Every entry in this file is a machine-learned estimate of what the listed functional would return, not a calculated or measured result. Some random noise has been added.

With exchange and correlation described by ML-HSE06, the binding energy for one P atom in place of a host Si atom in the first coordination shell of a single F interstitial in SiGe, ordered as zinc blende (the real alloy is random) (remark: all defects neutral) is 1.44 eV.
Entry for the Pd interstitial and H at a site normally held by N side by side in AlN (remark: all defects neutral): ML-HSE06 defect-pair binding energy = about 6.1 eV.
Next is a single Zr interstitial at the buried interface of Rh2Si (Co2Si type)-covered Si(110) (remark: an idealized interface), where ML-r2SCAN puts the segregation energy (negative when the best interface site is more stable than a site inside the semiconductor) at -2.3 eV.
Our ML-HSE06 estimate of the pair dissociation energy (energy needed to split the neutral pair into isolated neutral defects) for Cu at a site normally held by Si paired with a single vanadium interstitial at nearest-neighbour distance in SiGe, ordered as zinc blende (the real alloy is random) is 2.3 eV.
For the Zr_i defect and Te at a site normally held by O on neighbouring sites in rutile SnO2, we find the ML-HSE06 pair binding strength (energy by which the neutral pair lies below its separate neutral constituents) to be 0.67 eV.
The binding energy (neutral pair relative to its separate neutral parts, positive if bound) that ML-HSE06 assigns to a single Ag interstitial as a nearest neighbour of a single Sb atom replacing Ge in Ge (Fd-3m) is 0.1 eV.
Applied to the As_Si substitutional defect at the interface that Si(111) forms with Pb (remark: an idealized interface), ML-r2SCAN gives the dopant segregation energy as -1.3 eV.
For a system consisting of Sc2O3 (Ia-3) in which a vacant O site has captured Ta at an interstitial site, the ML-HSE06 complex binding energy (sum of the two neutral formation energies minus that of the neutral pair) is about 1.1 eV.
The impurity-modified work of separation obtained with ML-r2SCAN+rVV10 for a film of Tl(0001) on TiC(001) (rock salt structure) with 6.7e14 O atoms per square centimetre at the interface (remark: this method has passed no lab check, and failed one on pairs that react) is 0.8 J/m2.
The ML-r2SCAN functional places the work of separation (relaxed separated slabs minus the joined interface, per unit area, with the impurity on its preferred side) for a layer of Pd(001) on a substrate of NbN(001) (rock salt structure) with Cl at a dose of 7.2e14 cm^-2 sandwiched between them (remark: not checked against measurements) at 0.6 J/m².
Using ML-r2SCAN, we find that the solute segregation energy (energy with the dopant at its preferred interface site less that with it in the semiconductor) for the Au interstitial sitting between the La3In (relaxed from COD 1538828) film and the Si(001) surface (remark: an idealized interface) is about -3.54 eV.
Entry for the defect in Si (Fd-3m) made by adding a single F interstitial to the vacancy-centred Sn4V cluster: ML-HSE06 capture energy (drop in energy on adding one neutral interstitial to the neutral cluster) = 1.4 eV.
With exchange and correlation described by ML-HSE06, the pair binding energy (neutral charge states, negative if unbound) for the Ti-on-In substitution with an empty In lattice site as its nearest neighbour in InP is 0.91 eV.
For substitutional H on the Ge site and substitutional Ag on the Ge site side by side in SiGe (F-43m), the neutral-state binding energy expected from ML-HSE06 is 1.5 eV.
For a system consisting of an extra F atom between lattice sites at the buried interface of Sc3Si5-covered Si(001) (remark: an idealized interface), the ML-r2SCAN bulk-to-interface transfer energy (dopant energy at the best interface site minus that in the semiconductor) is -1.4 eV.
For Co(0001) in contact with Ta-ended tungsten carbide-type TaN(10-11) across an interface containing S at 11.4 atoms per nm² (remark: this method has passed no lab check, and failed one on pairs that react), ML-r2SCAN+rVV10 gives the relaxed work of separation (cost per unit area of detaching the film, with the impurity on the more favourable face) as 2.5 J/m².
For a system consisting of a single Li interstitial directly beside Nb substituting for Si in SiGe, ordered as zinc blende (the real alloy is random), the ML-HSE06 neutral-pair binding energy (positive when the pair is more stable than its separate neutral parts) is about 0.93 eV.
